Learned estimates of DFT results for possibly hypothetical materials (not first-principles results)

We ran ML-r2SCAN with hybrid band edges on the 4H-SiC/Ga0.6Pr0.4O0.91N0.39 interface (remark: a learned potential made the glass; this method failed a lab check; 4f levels left out) and found that its electron barrier is -0.45 eV.
When V2CrGe2F16 (Pm) is calculated with ML-r2SCAN and r2SCAN+rVV10, the electronic permittivity is 2.69.
When Sc0.44Hf0.39Lu0.17O1.7 glass is calculated with ML-r2SCAN (remark: a learned potential made the glass), the static dielectric constant is 18.9.
We ran ML-r2SCAN+rVV10 with HSE06 band edges on ML h-BN contacted by Ag(111) (remark: this method failed a lab check) and found that its electron barrier is 2.67 eV.
When HfN on BAs(001) is calculated with ML-r2SCAN, the interface energy is 0.90 J/m².
We ran ML-r2SCAN+rVV10 on rhombohedral Cd3SnBr8 (R-3m) and found that its mean electron effective mass is 0.41 electron masses.
We ran ML-r2SCAN+rVV10 on amorphous Hf56Si44 oxynitride with 8% N (remark: a learned potential made the glass) and found that its Young's modulus is 112 GPa.
We ran ML-r2SCAN on the (001) face of orthorhombic AlMoTc (Imma) and found that its surface energy is 2.49 J/m².
When amorphous Ge18Si5Se77 is calculated with ML-r2SCAN+D3 (remark: a learned potential made the glass), the predicted gap without tail states is 1.80 eV.
When a neutral Co vacancy in Ti2Co5Al (I41/amd) (Co-rich) is calculated with ML-r2SCAN, the formation energy is 1.38 eV.
When Te0.45Ge0.41S0.14 glass is calculated with ML-r2SCAN+rVV10 (remark: a learned potential made the glass), the Young's modulus is 25.3 GPa.
When orthorhombic Ca3Fe2O5 (Immm) is calculated with ML-r2SCAN+U (remark: without LO-TO splitting), the highest zone-center phonon frequency is 581 cm⁻¹.